Surrogate-model predictions

Crystal; Functional; Remark; Ideal work of separation [J m⁻²]
cubic ZnTe (110) covered by tetragonal PrSF (001); estimated r²SCAN+rVV10; -; 0.26
orthorhombic SiSe₂ (010) covered by trigonal Ag₂F (101̄0); estimated r²SCAN+rVV10; this method failed a lab check: work of separation; 0.44
AgMg(110) on Y-ended YB2(11−21) (aluminium diboride structure); estimated r²SCAN+rVV10; this method has passed no lab check, and failed one on pairs that react; 1.54
Ba (110)/CrB-structured NbB (111) interface; estimated r²SCAN+rVV10; this method has passed no lab check, and failed one on pairs that react; 1.88